{"formula": "In0.8125Ga0.1875As0.875Sb0.125/AlSb heterojunction, coherently strained to (001)-oriented CdS0.5Te0.5", "xc": "ML-HSE06 + SOC", "remark": "this method failed a lab check", "conduction-band edge of AlSb above that of In0.8125Ga0.1875As0.875Sb0.125 [eV]": 1.4}